Surrogate-model predictions for possibly hypothetical materials

Formula, Method, Remark, Work of separation [J/m²]
SiP (2L), ML-r2SCAN+rVV10, this method failed a lab check, 0.255